Estimated by a model fitted to DFT

Calculations on a defect pair of an interstitial carbon atom and an interstitial chromium atom in polar orthorhombic HfO<sub>2</sub> (space group No. 29) with surrogate HSE06 (remark: shallow levels aren't counted) yield a transition level above valence band (-1/-2) of 4.32 eV.

With ML-predicted HSE06, we obtain for a defect pair of aluminum substituting for carbon and boron substituting for carbon in zincblende SiC (remark: shallow levels aren't counted) a transition level above valence band (+2/+1) of 0.26 eV.